Estimated by a model fitted to DFT

estimated r2SCAN predicts that vacancy-assisted Ba on Ga sites (with V_Ga) in the -4 charge state in Ga2O3 (β-phase) has a hopping barrier for long-range diffusion of 2.48 eV.
ML-predicted r2SCAN gives In migration by the interstitial mechanism in SiC [P63mc] (4H, charge +3) a hopping barrier for long-range diffusion of 2.28 eV.
ML-HSE06 gives the nearest-neighbour pair of Te at a site normally held by O and a single H interstitial in rock-salt MgO (remark: shallow levels aren't counted) a ε(+3/+2) measured down from the conduction band edge of 5.63 eV.
surrogate HSE06 predicts that a complex of Fe on the Ga sublattice and a single Li interstitial at nearest-neighbour separation in cubic GaAs has a E_B (neutral) of 1.34 eV.
ML-estimated HSE06 gives the N_Si-Fe_i pair in diamond cubic Si a binding energy (positive if they attract) (Fermi level at the valence band's top) of 0.55 eV.
ML-predicted HSE06 gives a complex of magnesium at an aluminum site and interstitial carbon in wurtzite AlN a Fermi-level-dependent binding energy at the conduction band's bottom of -0.71 eV.
ML-HSE06 predicts that a single Te atom replacing O paired with a single Nb atom replacing Zr at nearest-neighbour distance in monoclinic ZrO2 [P21/c] has a binding energy for all-neutral constituents of 0.53 eV.
estimated HSE06 gives Re at a site normally held by Mo paired with the F_S substitutional defect at nearest-neighbour distance in molybdenite (MoS2) [P63/mmc] a binding energy (positive if they attract) (Fermi level at the conduction band's bottom) of 0.37 eV.
estimated HSE06 gives Ba on In's site next to Li on In's site in c-In2O3 (remark: shallow levels aren't counted) a +1/0 level relative to the VBM of 0.62 eV.
surrogate HSE06 gives the Hf_Al-S_O complex in α-Al2O3 a complex binding energy, Hf_Al(+1) + S_O(+4) → Hf_Al–S_O(+5) of -1.2 eV.
ML-r2SCAN gives the +6 state of interstitial Te atoms in InGaZnO4 (ordered crystalline) an energy barrier for diffusion (excluding formation) of 2.52 eV.
ML-HSE06 gives the V_N-V_Si pair in beta-Si3N4 [P63/m] a fixed-charge binding energy for v_N(+1) + v_Si(-2) → v_N–v_Si(-1) of 4.06 eV.
ML-HSE06 predicts that Br in interstitial configuration in charge state +3 in polar orthorhombic HfO2 has a migration barrier of 1.62 eV.
ML-predicted HSE06 gives a Mg_Ce substitution beside B replacing a Ce atom in ceria (CeO2) [Fm-3m] a complex binding energy, B_Ce(0) + Mg_Ce(0) → B_Ce–Mg_Ce(0) of 1.11 eV.
ML-HSE06 gives the Ca_Hf-V_Zr pair in Hf0.5Zr0.5O2 in hafnia's polar orthorhombic form, with Hf and Zr in alternate (001) planes (remark: shallow levels aren't counted) a position of the -2/-3 level above the VBM of 2.02 eV.
ML-HSE06 predicts that Si_int in charge state +2 in SrTiO3 (tetragonal) has an activation energy for migration of 1.27 eV.
ML-predicted HSE06 gives the 1NN complex of the Si_Cd substitutional defect with Mg occupying one Cd site in zinc-blende CdTe [F-43m] a binding energy of the pair in charge state +2 of 0.09 eV.
ML-HSE06 gives magnesium in place of one gallium atom next to magnesium substituting for gallium in zinc-blende GaSb [F-43m] a binding energy associated with Mg_Ga(-1) + Mg_Ga(-1) → Mg_Ga–Mg_Ga(-2) of -0.24 eV.
ML-HSE06 gives a Fe interstitial paired with an extra, interstitial Li atom in zinc-blende AlAs a charge-neutral pair binding energy of 0.19 eV.
estimated HSE06 predicts that In occupying one Si site immediately neighbouring interstitial Ni in HfSiO4 [I41/amd] (remark: shallow levels aren't counted) has an energy of the -1/-3 transition above the valence band top of 6.78 eV.
ML-estimated r2SCAN gives vacancy-assisted Zn on Si sites (with V_Si) in fluorite-type CoSi2 a kinetic barrier to long-range diffusion of 1.79 eV.
surrogate HSE06 predicts that a nearest-neighbor pair of Y on the Ca site and Al substituting for Ca in fluorite CaF2 has a stabilization energy of the pair in Al_Ca(-1) + Y_Ca(-1) → Al_Ca–Y_Ca(-2) of 0.16 eV.
ML-predicted r2SCAN gives vacancy-mediated Br diffusion in GeO2 [P3121] (α-quartz, on O's site, paired with a vacancy of O, charge -1) a migration enthalpy of 3.59 eV.
estimated HSE06 gives a single W interstitial adjacent to one Zn atom in place of a host W atom in 2H-WS2 (remark: shallow levels aren't counted) a transition level below conduction band (0/-1) of 0.96 eV.
surrogate HSE06 predicts that Al replacing a Si atom paired with an As atom occupying an O site in α-quartz SiO2 (remark: shallow levels aren't counted) has a transition level above valence band (+2/+1) of 1.72 eV.
ML-estimated HSE06 predicts that Se at a site normally held by N next to an extra Co atom between lattice sites in wurtzite GaN (remark: shallow levels aren't counted) has a transition level for +3/+2 relative to the VBM of 0.75 eV.
ML-estimated HSE06 gives one C atom in place of a host N atom next to the Sc_B substitutional defect in h-BN [P63/mmc] a fixed-charge binding energy for C_N(-1) + Sc_B(0) → C_N–Sc_B(-1) of 0.07 eV.
surrogate HSE06 predicts that the first-neighbour pair formed by an interstitial Be atom and Si on the Zn sublattice in wurtzite ZnO [P63mc] (remark: shallow levels aren't counted) has a E(+4/+2) − E_VBM of 2.02 eV.
estimated r2SCAN gives diffusing Ru interstitials, q = +1 in InGaAs2 (ordered zinc-blende) a kinetic barrier to long-range diffusion of 0.48 eV.
ML-estimated HSE06 predicts that a complex of lanthanum substituting for titanium and a Sn_Ti substitution in rutile TiO2 [P42/mnm] (remark: shallow levels aren't counted) has a 0/-1 level relative to the VBM of 0.5 eV.
ML-estimated r2SCAN predicts that Au_Ir–V_Ir pair in Ir (fcc) has a migration barrier of 2.45 eV.
ML-HSE06 gives the Cl_Te-Y_Zn complex in zinc-blende ZnTe a neutral complex dissociation energy of 1.92 eV.